Task: estimate the ML-r²SCAN result for TiSb3NO4F2(100) surface in P2_13, #198 (from the bulk band edges).
Answer: valence band maximum below the vacuum level 6.57 eV

Q: What does ML-r²SCAN+rVV10 give for Ca3GeO in P4/mbm, #127?
A: The compression modulus is 65 GPa.

Task: estimate the ML-r²SCAN result for Mo3Ta5La4CsO28 in P1, #1.
Answer: rigidity modulus 28.2 GPa

Task: estimate the ML-HSE result for Ta2Sr2BN2F11 in Cmm2, #35.
Answer: predicted band gap 4.87 eV

Task: estimate the ML-DD-RSH-CAM result for H in an interstitial position in PtO2N2 in R-3m, #166 (remark: further charges may be stable).
Answer: (1+/0) charge transition level above the VBM 2.73 eV

Q: What does ML-HSE give for FeMnLiO4 in P4_12_12, #92?
A: The predicted band gap is 3.00 eV.

Task: estimate the ML-r²SCAN result for Zn4TeS3 in P-43m, #215.
Answer: isotopically pure average lattice thermal conductivity at room temperature (r2SCAN, BTE) 15.8 W/m-K

Q: What does ML-r²SCAN give for crystalline Ru3Ni on amorphous silica (remark: a learned potential made the glass; this method failed a lab check)?
A: The effective work function is 4.66 eV.

Q: What does ML-r²SCAN+rVV10 give for SnSe4 in I-42d, #122?
A: The predicted band gap is 0.90 eV.

Q: What does ML-r²SCAN give for GeNb4Te4Se4 in F-43m, #216 (remark: without LO-TO splitting)?
A: The highest optical phonon frequency at Γ is 291 cm-1.

Q: What does ML-r²SCAN give for the (112) surface of CaLaScO4 in Pnma?
A: The valence band maximum below the vacuum level is 5.26 eV.

Q: What does ML-r²SCAN give for BaNa2Te2 in P-3m1, #164?
A: The rigidity modulus is 13.8 GPa.